# Machine-learning estimates for known or invented materials (not simulated directly)

Compound	Symmetry	Functional	Bulk modulus [GPa]
Mn5Zr4Ce9Na16O45	P2_1	ML-DFT (r2SCAN)	111
V4GaSe8	F-43m	ML-DFT (r2SCAN)	65
RbOsB2O6	P2/c	ML-DFT (r2SCAN)	71
ordered Cs0.5Rb0.5LaSiO4	P2_1	ML-DFT (r2SCAN)	78
Ga4Co4Y3	I-43m	ML-DFT (r2SCAN)	99
Ni2FeNbB6	Cmcm	ML-DFT (r2SCAN)	268
GaTi2CuSe2	P3m1	ML-DFT (r2SCAN)	94
CoRh3Cr4	I4/mmm	ML-DFT (r2SCAN)	172